orthorhombic MgS4Sc2 (space group Pbam)
functional: ML-r2SCAN meta-GGA
static dielectric constant: 22.1

triclinic CoNa4O4 (space group P-1)
functional: ML-r2SCAN+U, with HSE06's ε∞
static dielectric constant: 7.2

monoclinic CuMo2O8Tm (space group C2/c)
functional: ML-r2SCAN meta-GGA
static dielectric constant: 19.8

orthorhombic Ba2O4Si (space group Pbca)
functional: ML-r2SCAN meta-GGA
static dielectric constant: 15.5

monoclinic O3SbY (space group P21/c)
functional: ML-r2SCAN meta-GGA
static dielectric constant: 12.2

Mg2Sn2AsP3 (space group C2)
functional: ML-r2SCAN and r2SCAN+rVV10
static dielectric constant: 10.9

rhombohedral O16PdZn7 (space group R-3)
functional: ML-r2SCAN meta-GGA
static dielectric constant: 14.0

monoclinic Bi11O24Y5 (space group C2)
functional: ML-r2SCAN meta-GGA
static dielectric constant: 32.3

CsCeAuSe3 (space group Cmcm)
functional: ML-r2SCAN and r2SCAN+rVV10
static dielectric constant: 15.7

ZnAl2GeN4 (space group Pmn21)
functional: ML-r2SCANh
static dielectric constant: 8.7

monoclinic As2Mg4O9 (space group P21/c)
functional: ML-r2SCAN meta-GGA
static dielectric constant: 7.2

hexagonal MgS2Zr (space group P63/mmc)
functional: ML-r2SCAN and HSE06
static dielectric constant: 16.7

triclinic GeIn2S8TaTl (space group P-1)
functional: ML-r2SCAN and r2SCAN+rVV10
static dielectric constant: 20.8

LaYCrO6 (space group P-1)
functional: ML-PBEsol+U
static dielectric constant: 15.4

triclinic Cr3O12P2 (space group P1)
functional: ML-HSEsol
static dielectric constant: 12.3

triclinic O6WZr2 (space group P1)
functional: ML-r2SCAN+U and HSE06
static dielectric constant: 22.4

rhombohedral Ba13La2O48Sn16 (space group R3m)
functional: ML-r2SCAN meta-GGA
static dielectric constant: 20.0

monoclinic NaO14Sb2Sm3Ti2 (space group P21)
functional: ML-r2SCAN meta-GGA
static dielectric constant: 28.8

triclinic CuNi3O22SSe3Zn6 (space group P1)
functional: ML-r2SCAN+U and HSE06
static dielectric constant: 8.8

monoclinic AsMo2O27P8Y (space group C2/c)
functional: ML-r2SCAN meta-GGA
static dielectric constant: 7.9

Sr2GaNbO6 (space group Fm-3m)
functional: ML-r2SCAN meta-GGA
static dielectric constant: 33.8

rhombohedral GeO24P6SnTa2 (space group R3c)
functional: ML-r2SCAN+U and HSE06
static dielectric constant: 7.8

rhombohedral F6SiTl2 (space group R-3m)
functional: ML-r2SCAN meta-GGA
static dielectric constant: 14.0

monoclinic O6V2Zr (space group Cm)
functional: ML-r2SCAN+U and HSE06
static dielectric constant: 30.0